Estimated by a model fitted to DFT

| Compound | Functional | Work of separation W_sep [J m⁻²] |
|---|---|---|
| cubic HoS (100)/cubic TmIn3 (110) interface | ML-r²SCAN+rVV10 | 1.26 |